Surrogate-model predictions

| formula | space group | system | functional | result |
|---|---|---|---|---|
| HfZrO4 | Pc | Na at an interstitial site with F at an interstitial site as its nearest neighbour, an ordered alloy | estimated HSE06 | stabilization energy of the pair in F_i(-1) + Na_i(-1) → F_i–Na_i(-2) 0.39 eV |
| diamond cubic Si | Fd-3m | Au_Si-Au_Si complex | estimated HSE06 | pair binding energy (Au_Si(-1) + Au_Si(0) → Au_Si–Au_Si(-1)) 1.57 eV |
| theta-Al2O3 | C2/m | magnesium replacing an aluminum atom paired with interstitial chlorine | ML-predicted HSE06 | complex binding energy for total charge 0 1.1 eV |
| HfO2 | Pca21 | Ta_Hf-Ti_Hf pair | ML-HSE06 | energy gain upon Ta_Hf(-3) + Ti_Hf(-2) → Ta_Hf–Ti_Hf(-5) -0.55 eV |
| 2H-MoS2 | P63/mmc | In substituting for Mo adjacent to Cl occupying one S site | ML-predicted HSE06 | binding energy for Cl_S(+1) + In_Mo(-2) → Cl_S–In_Mo(-1) 1.36 eV |
| hexagonal La2O3 | - | Te substituting for O and substitutional Si on the O site on neighbouring sites | ML-predicted HSE06 | binding energy at E_F = the conduction band's bottom 0.46 eV |
| monoclinic ZrO2 | - | Sb_Zr substitutional defect and an interstitial C atom on neighbouring sites | ML-predicted HSE06 | binding energy (positive if they attract) (Fermi level at the host's own trapped hole's level) -0.59 eV |
| 4H-SiC | - | extra Na atom between lattice sites with one C atom in place of a host Si atom as its nearest neighbour | estimated HSE06 | binding energy with the Fermi level at mid-gap 0.33 eV |
| wurtzite GaN | P63mc | Hf on Ga's site next to interstitial F | ML-predicted HSE06 | binding energy (positive if they attract) (Fermi level at mid-gap) 1.03 eV |
| zinc-blende GaAs | - | first-neighbour pair formed by a single H interstitial and substitutional C on the Ga site | ML-predicted HSE06 | binding energy (positive if they attract) (C_Ga(+1) + H_i(-1) → C_Ga–H_i(0)) 2.06 eV |
| wurtzite ZnO | P63mc | Sn on Zn's site next to interstitial Zn | ML-HSE06 | binding energy evaluated at mid-gap -1.9 eV |
| diamond (C) | - | pair made of Al on a lattice site and an interstitial vanadium atom | ML-predicted hybrid DFT (HSE06) | binding energy (positive if they attract) (Al_C(-1) + vanadium_i(0) → Al_C–vanadium_i(-1)) 1.13 eV |